Surrogate-model predictions

Calculations on a single Mg atom replacing Al adjacent to an interstitial N atom in zinc-blende AlAs with ML-predicted HSE06 yield a binding energy for E_F pinned at mid-gap of 0.12 eV. Calculations on the nearest-neighbour pair of Zn on the Al sublattice and Nb on the La sublattice in rhombohedral LaAlO3 with estimated HSE06 (remark: shallow levels aren't counted) yield a ε(0/-1) − E_V of 4.13 eV. With estimated HSE06, we obtain for a Cr interstitial next to interstitial Ni in Cu2O (Pn-3m) a binding energy (positive if they attract) (Cr_i(+1) + Ni_i(+1) → Cr_i–Ni_i(+2)) of 0.11 eV. With ML-estimated r2SCAN, we obtain for the +2 state of mobile interstitial Ti in SiC (F-43m) (3C) a diffusion barrier of 2.68 eV. With ML-HSE06, we obtain for the Zr monovacancy adjacent to Fe occupying one Zr site in baddeleyite (ZrO2) an energy gain upon Fe_Zr(+1) + v_Zr(0) → Fe_Zr–v_Zr(+1) of 0.38 eV. With ML-predicted HSE06, we obtain for the Li_Ga-Nb_Ga complex in wurtzite GaN (remark: shallow levels aren't counted) a ε(0/-1) − E_V of 3.04 eV. With ML-predicted HSE06, we obtain for S on the O site paired with a Na atom at an interstitial site in bixbyite In2O3 (Ia-3) a binding energy for E_F pinned at mid-gap of -0.41 eV. With surrogate HSE06, we obtain for Sn at a site normally held by W next to Sr substituting for W in tungstenite (WS2) (P63/mmc) (remark: shallow levels aren't counted) a ε(0/-1) measured down from the conduction band edge of 1.22 eV. With estimated HSE06, we obtain for substitutional Cl on the O site adjacent to one S atom in place of a host O atom in corundum (Al2O3) a binding energy for Cl_O(-1) + S_O(0) → Cl_O–S_O(-1) of 0.64 eV. With ML-estimated HSE06, we obtain for a carbon atom occupying a silicon site next to a lithium atom at an interstitial site in SiGe, ordered as zinc blende (the real alloy is random) a binding energy in the neutral charge state of -0.06 eV. With ML-HSE06, we obtain for a Mg_In substitution beside a Li_In substitution in ZB InP (remark: shallow levels aren't counted) a thermodynamic charge transition level (-2/-3) from the valence band of 0.83 eV. With ML-r2SCAN, we obtain for migration of interstitial S in GeO2 (P3121) (α-quartz, charge -2) a migration enthalpy of 0.49 eV. With ML-predicted HSE06, we obtain for Sn on Hf's site next to interstitial C in monoclinic HfO2 a reaction energy gain for Sn_Hf(0) + C_i(-2) → Sn_Hf–C_i(-2) of 0.51 eV. Calculations on a single Be atom replacing Sn and Al on the Sn sublattice on neighbouring sites in cassiterite (SnO2) with ML-estimated HSE06 yield a binding energy (positive if they attract) (Al_Sn(-1) + Be_Sn(-2) → Al_Sn–Be_Sn(-3)) of -0.69 eV. Calculations on Sc substituting for Si beside Sb in place of one Si atom in alpha-quartz SiO2 with surrogate HSE06 yield a fixed-charge binding energy (q = +1) of 0.46 eV. With ML-predicted HSE06, we obtain for interstitial Cr next to interstitial O in β-Si3N4 a pair binding energy at total charge +2 of 1.36 eV. With ML-estimated r2SCAN, we obtain for W_int in charge state +2 in β-Ga2O3 an activation energy for migration of 1.38 eV. Calculations on a nearest-neighbor pair of a Lu_Si substitution and substitutional Cd on the Si sublattice in zircon, ZrSiO4 with ML-HSE06 yield a defect-pair binding energy for Cd_Si(-1) + Lu_Si(-1) → Cd_Si–Lu_Si(-2) of -0.03 eV. Calculations on Al on the Zn sublattice adjacent to Be substituting for Zn in sphalerite (ZnS) with estimated HSE06 yield a complex binding energy for total charge +1 of 0.06 eV. With estimated HSE06, we obtain for the Be_i defect next to interstitial Ni in c-BN (remark: shallow levels aren't counted) a charge transition level (+3/+2) below the conduction band minimum of 4.62 eV. Calculations on a complex of an arsenic atom occupying a gallium site and substitutional indium on the gallium sublattice in zinc-blende GaAs with ML-HSE06 (remark: shallow levels aren't counted) yield a E(+2/+1) − E_VBM of 0.46 eV. With ML-HSE06, we obtain for a complex of a Ga atom occupying an O site and Na on the Si site in hafnon, HfSiO4 a charge-conserving binding energy for Ga_O(+3) + Na_Si(-3) → Ga_O–Na_Si(0) of 5.19 eV. With ML-predicted HSE06, we obtain for a single O vacancy paired with an extra Li atom between lattice sites at nearest-neighbour distance in wurtzite ZnO a stabilization energy of the pair in v_O(+2) + Li_i(+1) → v_O–Li_i(+3) of -0.88 eV. With estimated HSE06, we obtain for a complex of Re substituting for Mo and C substituting for Mo at nearest-neighbour separation in 2H-MoS2 a binding energy (positive if they attract) (Fermi level at the conduction band's bottom) of 0.36 eV.